Estimates for ideal, clean interfaces

Pm-3m BaZrO3(100) on I-42d CdSnP2(100)
functional: estimated r2SCAN+rVV10
work of separation per unit area: 0.59 J m-2

Im-3m Na(100) on F-43m Li2AgSb(100)
functional: estimated r2SCAN+rVV10
remark: this method failed a lab check: work of separation
work of separation per unit area: 0.71 J m-2

P4/mmm PdHg(111) on P6_3/m Si3N4(11-20)
functional: estimated r2SCAN+rVV10
remark: this method failed a lab check: work of separation
work of separation per unit area: 1.72 J m-2

Pa-3 MgSe2(110) on P42/nmc ZrO2(100)
functional: estimated r2SCAN+rVV10
work of separation per unit area: 0.96 J m-2

Sr(111) on a Ti-terminated CaTiO3(010) (orthorhombic perovskite structure) substrate
functional: estimated r2SCAN+rVV10
remark: this method failed a lab check: a work of adhesion's change between two substrates
interface separation energy: 1.9 J m-2

Cmce Ga(001) on Im-3m K(111)
functional: estimated r2SCAN+rVV10
work of separation per unit area: 1.2 J m-2

NiAl(110) on a NbC(001) (rock salt structure) substrate
functional: estimated r2SCAN+rVV10
remark: this method has passed no lab check, and failed one on pairs that react
interface separation energy: 2.19 J m-2

Fd-3m YNi2(111) on Fddd InOF(100)
functional: estimated r2SCAN+rVV10
remark: this method failed a lab check: work of separation
work of separation per unit area: 3.42 J m-2

P4/mbm YB4(001) on I4/mmm ZrH2(112)
functional: estimated r2SCAN+rVV10
work of separation per unit area: 3.66 J m-2

R-3m CuInO2(01-12) on Pnma SrY2O4(100)
functional: estimated r2SCAN+rVV10
work of separation per unit area: 1.33 J m-2

Pnnm Pd2B(101) on Pm-3m SrHg(110)
functional: estimated r2SCAN+rVV10
work of separation per unit area: 2.27 J m-2

Fm-3m LaSe(100) on Fm-3m HfC(100)
functional: estimated r2SCAN+rVV10
work of separation per unit area: 1.15 J m-2

P4_2/mnm GeO2(110) on P4/nmm BaHI(001)
functional: estimated r2SCAN+rVV10
work of separation per unit area: 0.31 J m-2

Fm-3m Rb2S(110) on P-3m1 Ho2O2Se(01-11)
functional: estimated r2SCAN+rVV10
work of separation per unit area: 0.48 J m-2

Pnma ZrPtGe(001) on Cc Cu2GeSe3(010)
functional: estimated r2SCAN+rVV10
remark: this method failed a lab check: work of separation
work of separation per unit area: 1.65 J m-2

Im-3m Ra(110) on Im-3m Nb(110)
functional: estimated r2SCAN+rVV10
work of separation per unit area: 1.4 J m-2

I4/mcm Pt3Ge(101) on C2/m NbTe2(10-1)
functional: estimated r2SCAN+rVV10
work of separation per unit area: 1.2 J m-2

Fddd RuAl2(111) on Immm Li2PdO2(001)
functional: estimated r2SCAN+rVV10
work of separation per unit area: 1.99 J m-2

P6_3/mmc NiSb(10-10) on Fd-3m LaPt2(100)
functional: estimated r2SCAN+rVV10
work of separation per unit area: 2.13 J m-2

P6_3/mmc Co(0001) on P4_2/mnm RuO2(110)
functional: estimated r2SCAN+rVV10
work of separation per unit area: 2.45 J m-2

P63/mmc ScTe(10-11) on P6/mmm YB2(10-10)
functional: estimated r2SCAN+rVV10
work of separation per unit area: 3.27 J m-2

P6_3mc ZnO(0001)B on I4/mmm Bi2O2Se(112)
functional: estimated r2SCAN+rVV10
work of separation per unit area: 1.69 J m-2

P42/nmc Nb4O5(100) on I-42d AgAlTe2(101)
functional: estimated r2SCAN+rVV10
remark: this method failed a lab check: work of separation
work of separation per unit area: 1.69 J m-2

Pt3Sn(111) on a ZrO2(210) (polar orthorhombic hafnia structure) substrate
functional: estimated r2SCAN+rVV10
remark: this method failed a lab check: a work of adhesion's change between two substrates
interface separation energy: 1.21 J m-2